Surrogate-model predictions for real and hypothetical materials:

Calculations on TiAl$_{2}$In$_{2}$Mo$_{9}$C$_{6}$ (P$\bar{6}$m2, No. 187) with ML-r2SCAN yield a ρ(300 K) of 44 μΩ·cm.
Calculations on the La_Fe + Fe_La antisite pair in radium lanthanum iron oxide (RaLaFe$_{2}$O$_{5}$) (Pbam, No. 55) (charge: 0) with ML-r2SCAN yield an antisite pair formation energy (nearby sites) of 2.9 eV.